# A fitted model's guesses for real and hypothetical materials (not first-principles results)

Calculations on an In0.125Ga0.875P0.75Sb0.25/AlGaAs (12.5% Al) heterostructure (substrate: GaAs(001)) with ML-HSE06 + SOC (remark: this method failed a lab check) yield a valence band lineup (In0.125Ga0.875P0.75Sb0.25 measured from Al0.125Ga0.875As) of 0.15 eV. Calculations on an InAlAs (18.75% In)/AlGaSb (12.5% Al) heterostructure (substrate: In0.486Ga0.514As(110)) with ML-HSE06 + SOC (remark: this method failed a lab check) yield a conduction band lineup (Al0.125Ga0.875Sb measured from In0.1875Al0.8125As) of -0.08 eV. With ML-r²SCANh, we obtain for YGe3N5 (P2_1) a ΔE_f of -0.53 eV/atom. With ML-DFT (r2SCAN), we obtain for thulium aluminium garnet (Ia-3d) (300 K) an isotopically pure lattice thermal conductivity of 7.7 W/(m K). With ML-r²SCAN+rVV10 with HSE06 band edges, we obtain for the Mo2C(101) (Pbcn)/GaSb(100) (F-43m) interface (remark: this method failed a lab check) an E_c − E_F at the interface of 0.50 eV. With ML-r²SCAN+rVV10 with HSE06 band edges, we obtain for I-43d Bi4Si3O12(100) on Fm-3m RbF(100) a valence band lineup (Bi4Si3O12 measured from RbF) of 1.11 eV. Calculations on BaLa5Ti4Zn2 (P4mm) with ML-DFT (r2SCAN) yield a plasma energy ħω_p of 2.23 eV. With ML-hybrid DFT (HSE06), we obtain for ordered AgBr1.5Cl0.5 (Pm) a predicted band gap of 0.05 eV. With ML-r²SCAN+rVV10, we obtain for YP (Fm-3m) a shear modulus of 66 GPa. Calculations on SrMg2Ga3(0001) (P6/mmm) with ML-DFT (r2SCAN) yield a ΔE_ads(CH3) at the r²SCAN level of 0.40 eV. Calculations on LaCr2TlC2Se2 (R3m) with ML-DFT (r2SCAN) yield a predicted band gap of 0.00 eV. Calculations on Sr4PS2(130) (Cmcm) with ML-DFT (r2SCAN) yield a r²SCAN adsorption energy of O of -2.04 eV.